Ti<sub>8</sub>Ge<sub>2</sub>C<sub>3</sub>N<sub>3</sub> (No. 164) by ML-r²SCAN → 450 nm reflectance 49.0 %
V<sub>2</sub>MgAg<sub>9</sub> (No. 123) by ML-r²SCAN → 450 nm reflectance 60.2 %
RhIn6Bi2 (Amm2) by ML-r2SCAN+rVV10 → 450 nm reflectance 68.4 %
Co3Ni4 (I4/mmm) by ML-r²SCAN → 450 nm reflectance 64.1 %
YScAu4 (P4/mmm) by ML-r²SCAN → 450 nm reflectance 46.6 %
CoIn<sub>6</sub>Si<sub>2</sub> (No. 189) by ML-r²SCAN → 450 nm reflectance 71.4 %
VSn3Au12 (I4/mmm) by ML-r²SCAN → 450 nm reflectance 60.7 %
Cu<sub>5</sub>Zn<sub>2</sub> (No. 160) by ML-r²SCAN → 450 nm reflectance 58.9 %
ordered YS<sub>0.75</sub>Se<sub>0.25</sub> (No. 65) by ML-r2SCAN+rVV10 → 450 nm reflectance 32.8 %
Nb6Mo5Pt (Cccm) by ML-r²SCAN → 450 nm reflectance 58.1 %
La<sub>12</sub>In<sub>3</sub>Ni<sub>2</sub>Ir<sub>4</sub>Au<sub>2</sub> (No. 1) by ML-r²SCAN → 450 nm reflectance 47.0 %
Ni<sub>3</sub>In<sub>2</sub>Al<sub>2</sub> (No. 139) by ML-r²SCAN → 450 nm reflectance 48.9 %
Ba<sub>2</sub>Au<sub>4</sub>Mg<sub>3</sub> (No. 64) by ML-r²SCAN → 450 nm reflectance 57.8 %
tetragonal In4DyTe2 (I4/mmm, #139) by ML-r2SCAN+rVV10 → 450 nm reflectance 55.3 %
Ca<sub>3</sub>Ag<sub>3</sub>Rh (No. 229) by ML-r²SCAN → 450 nm reflectance 56.7 %
Hf<sub>2</sub>TiAg (No. 139) by ML-r²SCAN → 450 nm reflectance 52.7 %
BaAg<sub>6</sub>Fe<sub>4</sub> (No. 174) by ML-r²SCAN → 450 nm reflectance 54.4 %
Ba<sub>2</sub>AgAl<sub>3</sub> (No. 69) by ML-r²SCAN → 450 nm reflectance 36.5 %
BaPt2Ga (Pnma) by ML-r²SCAN → 450 nm reflectance 48.6 %
Ta<sub>3</sub>MnRu (No. 63) by ML-r²SCAN → 450 nm reflectance 59.5 %
Sc<sub>2</sub>PAu<sub>3</sub>In<sub>4</sub> (No. 115) by ML-r²SCAN → 450 nm reflectance 56.1 %
Sc<sub>2</sub>AlB<sub>6</sub> (No. 2) by ML-r²SCAN → 450 nm reflectance 41.6 %
Ti<sub>3</sub>Ni<sub>2</sub>Cu<sub>4</sub> (No. 189) by ML-r²SCAN → 450 nm reflectance 54.5 %
ordered As<sub>2.5</sub>Sb<sub>0.5</sub>Si (No. 140) by ML-r²SCAN → 450 nm reflectance 46.7 %